Ca₃Zn₃Pd₄Rh₅ in C2/m; ML-DFT (r2SCAN); bulk over shear modulus: 2.8